Estimates for ideal, clean interfaces

| Compound | Theory | Remark | Interfacial work of separation [J/m2] |
|---|---|---|---|
| Pt(111) in contact with Ti-terminated Ti₂GaC(0001) | ML-r2SCAN+rVV10 | this method has passed no lab check, and failed one on pairs that react | 6.13 |
| Im3̄m Nb(110) with a Pm3̄m FeNi₃(110) overlayer | ML-r2SCAN+rVV10 | - | 4.68 |
| Fm3̄m Co₂MnSn(111) with a R3̄m Ti₅Al₂C₃(0001) overlayer | ML-r2SCAN+rVV10 | - | 4.73 |
| Pmmn RuB₂(001) with a R3̄m Sb(0001) overlayer | ML-r2SCAN+rVV10 | - | 1.87 |
| P6̄2m CaAgAs(101̄0) with a Fm3̄m LaSe(100) overlayer | ML-r2SCAN+rVV10 | this method failed a lab check: work of separation | 1.25 |
| P-31m Ta2N(10-10) on P63mc AlN(10-10) | ML-r2SCAN+rVV10 | this method failed a lab check: work of separation | 2.74 |
| P3̄m1 SrMg₂As₂(0001) with an I4/mmm ZrAl₃(101) overlayer | ML-r2SCAN+rVV10 | this method failed a lab check: work of separation | 1.18 |
| P-62m TaN(10-10) on I4/m Hf5Te4(100) | ML-r2SCAN+rVV10 | - | 1.82 |
| Fm3̄m Pb(100) with a P6̄m2 ZrTe(101̄0) overlayer | ML-r2SCAN+rVV10 | - | 0.53 |
| Pna2₁ MgSiN₂(010) with a P6₃mc ZnO(101̄0) overlayer | ML-r2SCAN+rVV10 | - | 1.67 |
| C2/m Lu₂Si₂O₇(010) with a P6/mmm TaB₂(101̄1) overlayer | ML-r2SCAN+rVV10 | this method failed a lab check: work of separation | 0.83 |
| R-3m Bi(0001) on Fm-3m Co2MnGe(110) | ML-r2SCAN+rVV10 | - | 1.26 |
| Fm-3m Al(110) on Pna21 BiInO3(110) | ML-r2SCAN+rVV10 | this method failed a lab check: work of separation | 1.83 |
| R3̄m Sr₃P₂O₈(0001) with an I4̄2d CuBSe₂(103) overlayer | ML-r2SCAN+rVV10 | - | 0.56 |
| P4₂/nmc ZrO₂(100) with a Fm3̄m Yb(100) overlayer | ML-r2SCAN+rVV10 | this method failed a lab check: work of separation | 1.32 |
| P2₁3 ZrOS(110) with an I4̄2d CuAlSe₂(110) overlayer | ML-r2SCAN+rVV10 | - | 1.26 |